| formula | space group | system | method | remark | result |
|---|---|---|---|---|---|
| Nb7Cr28Ge10Sb7C14 | Cmmm, orthorhombic | - | ML-DFT-r2SCAN | - | volume-specific absorption cross-section σ_abs/V of a small sphere in H₂O (400–700 nm) 12.7 μm²/μm³ |
| CrTa3W4 | Immm | - | ML-DFT-r2SCAN | - | lowest Drude plasma frequency 5.53 eV |
| dysprosium indium sulfide Dy5InS8 | I-4, tetragonal | - | ML-DFT-r2SCAN | - | largest longitudinal piezoelectric charge coefficient 14.7 pC/N |
| Al(SH)3 | P212121, orthorhombic | at a temperature of 300 K | ML-DFT-r2SCAN | - | median MFP of heat-carrying phonons 23.3 nm |
| Ca9La9In6Co4 | P-42m | - | ML-DFT-r2SCAN | - | spin polarization at the Fermi level -3 % |
| KNbSi3O9 | P-6c2, hexagonal | - | ML-r2SCAN + spin-orbit coupling | - | valence-band spin splitting Δv 0.01 meV |
| Cs15AmBr5Cl12 | I4/m, tetragonal | - | ML-r2SCAN+rVV10 | - | electron eff. mass (ab plane) 1.30 m₀ |
| P42/mnm Ti2N(110) on Fm-3m TaN(100) | - | - | ML-r2SCAN+rVV10 | - | work function of Ti2N minus that of TaN 0.41 eV |
| Zr2Zn2Ga | P4/nmm | - | ML-DFT-r2SCAN | - | density of states at the Fermi level 0.523 per eV per atom |
| K3HfTi2B30 | R3m | - | ML-DFT-r2SCAN | - | Debye temperature TD 926 K |
| Sr3Er4WSe2O10 | P-3m1, trigonal | - | ML-r2SCAN+U shifted to the HSE06 gap | 4f levels left out | predicted E_onset − Eg 0.543 eV |
| Pd-Cu-Ni compound Pd8Cu2Ni | C2/m, monoclinic | - | ML-DFT-r2SCAN | - | optical reflectivity R at 550 nm 67.4 % |
| dysprosium tantalum oxide DyTaO4 | I-4, tetragonal | - | ML-DFT-HSE06 | - | birefringence 0.039 |
| amorphous La34Ga25Y22Si19 oxide | - | - | ML-r2SCAN+rVV10 | a learned potential made the glass | mean bond distance 2.218 angstrom |
| LiLa2Te3 | P-3m1 | - | ML-DFT-r2SCAN | - | crystal binding energy relative to isolated atoms 4.38 eV per atom |
| Ir-Co-Rb compound IrCoRb4 | P4/mmm, tetragonal | - | ML-DFT-r2SCAN | - | net spin moment 0.002 Bohr magnetons per atom |
| TbNd4Dy3Se3S9 | P-1, triclinic | - | ML-DFT-r2SCAN | - | F_vib including zero-point energy at 200 K 5.5 meV/atom |
| La-Pd-Ni compound La4PdNi3 | P4/mmm, tetragonal | - | ML-DFT-r2SCAN | - | mean imaginary part of the interband dielectric function from 800 to 2500 nm 17.2 |
| cubic GaSb (110)/tetragonal Ba2HfS4 (001) | - | - | ML-r2SCAN+rVV10 | - | interface dipole 1.44 eV |
| Hf2Pd5Pt5 | P4/mmm | - | ML-DFT-r2SCAN | - | imaginary dielectric function ε2 (interband only) at 1.25 eV 29.4 |
| aluminum cobalt oxide AlCo4O8 | P1, triclinic | - | ML-r2SCAN+U | - | predicted band-gap energy (incl. SOC) 1.05 eV |
| InAs1−xPx (x = 0.5)/InxAl1−xAs (x = 0.375) on a (001) InP substrate | - | - | ML-HSE06 + spin-orbit coupling | - | predicted bandgap of InAs0.5P0.5 0.82 eV |
| rhenium nickel iridium nitride ReNi2IrN2 | P4/mmm, tetragonal | - | ML-DFT-r2SCAN | - | DOS(EF) 0.576 per eV per atom |
| Sc2AlNd | Fm-3m | - | ML-DFT-r2SCAN | - | reflectivity at the dip wavelength 46.4 % |
| scandium holmium ruthenium silicide Sc2HoRu5Si2 | P4/mbm, tetragonal | - | ML-DFT-r2SCAN | - | ρλ product along the best axis 8.8 ×10⁻¹⁶ Ω m² |
| hafnium tin carbide Hf2SnC | P63/mmc, hexagonal | - | ML-DFT-r2SCAN | - | elastic constant C11 270 GPa |
| Tl2PbHgF8 | C2 | - | ML-r2SCAN + spin-orbit coupling | - | spin-splitting parameter α of the conduction band 0.1535 eV Å |
| copper cadmium gallium sulfide CuCd2GaS4 | I-42m, tetragonal | - | ML-r2SCAN+rVV10 | - | highest Γ-point LO phonon wavenumber 361 cm⁻¹ |
| antiperovskite Ca3GeN | - | - | ML-DFT-r2SCAN | - | phonon cutoff frequency 437 cm⁻¹ |
| Y-In-Ga compound YIn3Ga | I4mm, tetragonal | - | ML-DFT-r2SCAN | - | imaginary part of the dielectric constant at a wavelength of 633 nm 32.0 |
| zinc tungsten germanide Zn5W2Ge5 | C2/m, monoclinic | - | ML-DFT-r2SCAN | - | energy of the lowest plasmon mode 17.2 eV |
| Al-Cu-Pt-Au compound Al6Cu9Pt16Au3 | I-42m, tetragonal | - | ML-DFT-r2SCAN | - | width of the hyperbolic region 0.000 eV |